compound; symmetry; system; theory; remark; result
amorphous SiO2/HfO2 with an oxide layer of Sr; -; -; ML-r²SCAN; "a learned potential made the glass; this method failed a lab check; the HfO2 is largely crystalline"; Vt shift -1.15 V
aluminum telluride (Al₂Te₃); R3̄c; Te vacancy (V_Te) diffusion, ion charge: -2, path: the easiest; ML-r²SCAN on a learned potential's paths; -; activation barrier for hopping 1.3 eV
NaTl₃S₂; C2/m; -; ML-r²SCAN+rVV10; -; CBM effective mass 0.4 m_e
a-SiO₂/a-HfO₂ heterostructure with a ternary oxide interlayer of 75 cation% Dy and 25 cation% W; -; -; ML-r²SCAN; "a learned potential made the glass; this method failed a lab check; the HfO2 is largely crystalline"; Vt shift -0.27 V
amorphous Ag60Ta13Sb13Te14; -; -; ML-r²SCAN+rVV10; a learned potential made the glass; mass density (ρ) 9.4 g/cm3
amorphous SiSrON (30.5 at.% Si, 10.2 at.% Sr, 35.6 at.% O and 23.7 at.% N); -; -; an ML model of a learned potential; -; mass density (ρ) 3.2 g/cm3
Fe₃Te₄; I4/mmm; (001) surface; ML-RPBE; -; ΔE_O (RPBE) 1.8 eV
C₅H₅NO₃SZn; P2₁/c; -; ML-r²SCAN+rVV10; -; CBM effective mass 6 m_e
BaH₆C₁₀N₂Cl₂O₄; P2₁; -; ML-r²SCAN and r²SCAN+rVV10; -; static k value 4.8
MnRu₅Al₆; Cmmm; -; ML-r²SCAN; -; ωp 4.2 eV
Br in the Cu matrix (T = 650 K); -; -; ML-r²SCAN; -; ΔG_seg at grain boundaries -1.1 eV
YAuSb; Pnma; -; ML-r²SCAN; -; ωp 2.8 eV
Sr₈Ag₂In; C2/m; neutral vacancy on the In sublattice (VIn), In-rich chemical potentials; ML-r²SCAN; -; defect formation enthalpy ΔHf 1.6 eV
Mn2Co2AgRhGa2; P-4m2; -; ML-r²SCAN; -; ωp 4.3 eV
Ba₈GaCuAu₄; Pm3̄m; -; ML-r²SCAN; -; K0 25 GPa
a-SiO₂/a-HfO₂ heterostructure with a ternary oxide interlayer of 75 cation% Nd and 25 cation% Dy; -; -; ML-r²SCAN; "a learned potential made the glass; this method failed a lab check; the HfO2 is largely crystalline"; Vt shift -0.54 V